| crystal | functional | valence offset (film less substrate) [eV] |
|---|---|---|
| C2/m HgCdO2(11-1) on Fd-3m ZnGa2O4(100) | ML-r2SCAN+rVV10 with HSE06 band edges | 1.45 |